Estimates, from a fitted model

Each compound, then its ML-estimated volume per atom [Å³]
Cs3Ca3InP4 32
Sm(OW)2 14.2
PbVO(AsO4) 13.9
Ca2SeO3F2 14.1
Sm2.1Ce0.9Ni2B2N3 12.6
C5H3S0.85Se0.15 11.6
P4Ir 15.9
Hf2Co12As7 13.0
Sr2BaTeO6 15.5
Nd4Al5Si4O22 11.3
K2CaH8Se2O12 (space group P21/c) 12.3
Sr2Pb2TbCu3O8 14.3
LiH8Ge4BrO2 14.2
CaTb2CuO5 12.9
KMgZrCl7 27
Li2GdF 16.8